Pd (111) bonded to KBr (001); ML-r²SCAN+rVV10 (remark: this method failed a lab check); work of separation W$_{sep}$ 0.62 J m⁻²
amorphous In3Se75Te22; ML-r²SCAN with HSE06's shift (remark: a learned potential made the glass; this method failed a lab check); estimated band gap energy by the Tauc method 0.97 eV
MnNb16Ga8N7 (space group Pmn21), (110) surface; ML-r2SCAN meta-GGA; F adsorption energy (r2SCAN) -2.24 eV
WIr–amorphous HfSiO$_{4}$ interface; ML-r2SCAN meta-GGA (remark: a learned potential made the glass); unrelaxed interfacial separation energy per unit area 1.52 J m⁻²
BaGeTe3 (space group R-3, rhombohedral); ML-r²SCAN+rVV10; bulk modulus K 24.7 GPa
Fe$_{0.5}$Hf$_{0.31}$Si$_{0.13}$Ta$_{0.06}$ metallic glass; ML-r2SCAN meta-GGA (remark: a learned potential made the glass); ΔE$_{f}$ -0.12 eV atom⁻¹
AlB$_{2}$ (aluminum diboride) (space group P6/mmm), pair of B_Al and Al_B antisite defects, charge: 0; ML-r2SCAN meta-GGA; antisite pair formation energy (nearby sites) 4.53 eV
NiAl (110)–1L MoTe$_{2}$ interface; ML-r²SCAN+rVV10 with HSE06 band edges (remark: this method failed a lab check); Schottky barrier Φ$_{n}$ 0.54 eV
Cu$_{3}$VTe$_{4}$ (copper vanadium telluride) (space group P$\bar{4}$3m), point defect v$_\text{V}^{0}$, vanadium-rich environment; ML-r²SCAN+rVV10; energy of formation 3.47 eV
BaO$_{2}$ (110)/Ca$_{3}$GeO (001) interface; ML-r²SCAN+rVV10 (remark: this method failed a lab check); work of separation W$_{sep}$ 1.18 J m⁻²
NiAl$_{6}$ (space group Cmcm); ML-r2SCAN meta-GGA; bulk modulus K 105 GPa
HfCO (space group C2/m), O migration by the vacancy mechanism, charge: -2, path: the easiest; ML-HSE06 on a learned potential's paths; migration barrier 1.09 eV
In$_{0.0625}$Al$_{0.9375}$As$_{0.4375}$P$_{0.5625}$/In$_{0.0625}$Ga$_{0.9375}$As$_{0.6875}$Sb$_{0.3125}$ heterojunction, coherently strained to (001)-oriented GaAs$_{0.875}$Sb$_{0.125}$; ML-HSE06 with spin–orbit coupling (remark: this method failed a lab check); electron barrier from In$_{0.0625}$Al$_{0.9375}$As$_{0.4375}$P$_{0.5625}$ into In$_{0.0625}$Ga$_{0.9375}$As$_{0.6875}$Sb$_{0.3125}$ 0.07 eV
In$_{0.6875}$Ga$_{0.3125}$As$_{0.8125}$P$_{0.1875}$/In$_{0.875}$Ga$_{0.125}$As$_{0.3125}$P$_{0.6875}$ heterojunction, coherently strained to (001)-oriented InP; ML-HSE06 with spin–orbit coupling (remark: this method failed a lab check); electron barrier from In$_{0.6875}$Ga$_{0.3125}$As$_{0.8125}$P$_{0.1875}$ into In$_{0.875}$Ga$_{0.125}$As$_{0.3125}$P$_{0.6875}$ 0.18 eV
amorphous Ti65Nb23La12 oxide; ML-r²SCAN+rVV10 (remark: a learned potential made the glass); mass density 4.49 g cm⁻³
CeEuV$_{2}$O$_{8}$ (space group I$\bar{4}$m2), (116) surface plane; ML-RPBE; O adsorption energy (RPBE) 1.98 eV
a-Se$_{0.44}$Ge$_{0.38}$Sb$_{0.18}$; ML-r²SCAN+rVV10 (remark: a learned potential made the glass); mass density 5.04 g cm⁻³
Pt$_{2}$InGe (space group Pmmn), pair of Pt_Ge and Ge_Pt antisite defects, charge: 0; ML-r2SCAN meta-GGA; antisite pair formation energy (nearby sites) 1.98 eV
CsRb$_{2}$Ag$_{3}$F$_{18}$ (space group Fm$\bar{3}$m); ML-r2SCAN meta-GGA; electron effective mass m* 3.2 m₀
Ni2Si on 6H-SiC(0001); ML-r2SCAN meta-GGA; interface energy 1.93 J m⁻²
a-Nb$_{0.51}$Ti$_{0.25}$Hf$_{0.24}$O$_{2.25}$; ML-r²SCAN+rVV10 (remark: a learned potential made the glass); E-modulus 96 GPa
Ho$_{7}$MnBr$_{12}$ (space group R$\bar{3}$); ML-r²SCAN+rVV10; hole effective mass m$_{h}$* 2.31 m₀
Cu$_{3}$NbSe$_{4}$ (copper niobium selenide) (space group P$\bar{4}$3m), (100) surface plane; ML-r2SCAN meta-GGA; ionization potential (IP) 4.67 eV
WB$_{2}$/AlGaN$_{2}$ (10$\bar{1}$0) Schottky junction; ML-r²SCAN with HSE06 band edges (remark: this method failed a lab check); Schottky barrier Φ$_{n}$ 1.45 eV